Estimates only: a machine-learned model predicted what each named method would give, and no value below is a calculation or measurement. Some random noise has been added.

[ML-r2SCAN] The segregation energy for one Ag atom in an interstitial position at the junction of Nb3Sn and Si(001) (remark: an idealized interface) is -2.3 eV.
ML-r2SCAN+rVV10 | an interface holding O at a dose of 8.1e14 cm^-2 between Ag(001) and PtCoO2(01-12) (delafossite structure) (remark: this method has passed no lab check, and failed one on pairs that react) | relaxed separation work | 2.0 J/m²
ML-HSE06 | interstitial Fe added to the TeV complex in germanium | attachment energy (one extra neutral interstitial joining a neutral cluster, positive if bound) | 3.00 eV
The entry for an extra N atom between lattice sites at the boundary between Si(111) and a film of ReSi (remark: an idealized interface) records the ML-r2SCAN segregation energy as about -1.09 eV.
In the ML-r2SCAN description of ScB12 on Ge(110) with the Al_Ge substitutional defect at the interface (remark: an idealized interface), the interfacial dopant segregation energy is about -0.52 eV.
Property: binding energy (cost of moving the two defects far apart, all species neutral); system: one Br atom in place of a host C atom next to Sc at an interstitial site in 3C-SiC; ML-HSE06 value: 0.07 eV.
